Surrogate-model predictions

{"formula": "I41/amd TiO2(101) on P2/c GdTaO4(001)", "xc": "estimated r²SCAN+rVV10", "work of separation per unit area [J m-2]": 1.2}
{"formula": "Au (001)/Sr-terminated orthorhombic perovskite-structured SrSnO3 (010) stack", "xc": "estimated r²SCAN+rVV10", "remark": "this method failed a lab check: a work of adhesion's change between two substrates", "interface separation energy [J m-2]": 1}